Predictions of a model fitted to DFT for materials that may not exist

| crystal | functional | remark | electron barrier [eV] |
|---|---|---|---|
| amorphous Al0.9Nb0.1O1.6 on Si | ML-r²SCAN with hybrid band edges | a learned potential made the glass; this method failed a lab check | 1.20 |